A machine-learned model estimated all of the following values to approximate the stated functional; they are not calculations or measurements. Some random noise has been added.

For S occupying one O site next to Te at a site normally held by O in In2O3 (Ia-3) (remark: all defects neutral), the binding energy at the surrogate HSE06 level of theory is -0.1 eV.
Next is the nearest-neighbour configuration of an extra Na atom between lattice sites and one Al atom in an interstitial position in GaN, where surrogate HSE06 puts the pair binding energy (neutral charge states, negative if unbound) at 0.9 eV.
Modelling Se substituting for N in the first coordination shell of an extra vanadium atom between lattice sites in cubic BN (remark: all defects neutral) with surrogate HSE06, one finds that the defect-pair binding energy is 0.1 eV.
Turning to the first-neighbour pair formed by the Sc_Si substitutional defect and Na at an interstitial site in zircon, ZrSiO4, the surrogate HSE06 neutral binding energy (referenced to the two isolated neutral defects, positive if pairing is favoured) amounts to 5.4 eV.
The surrogate HSE06 defect-pair binding energy for the N vacancy with Ga substituting for Si as its nearest neighbour in Si2N2O (remark: all defects neutral) is 3.52 eV.
Surrogate HSE06 puts the defect binding energy (pair and separate parts all uncharged, positive means bound) for a defect pair in BeO with the Bi_O substitutional defect next to a single Nb atom replacing Be at 4.0 eV.
Surrogate HSE06 | a defect pair in Al2O3 (C2/m) with a vacancy left by a missing O atom next to Br substituting for O | neutral binding energy (referenced to the two isolated neutral defects, positive if pairing is favoured) | 0.4 eV
Q: What is the surrogate HSE06 neutral-pair binding energy (positive when the pair is more stable than its separate neutral parts) for one Ca atom in place of a host B atom in the first coordination shell of interstitial Mo in cubic BN? A: 5.46 eV.
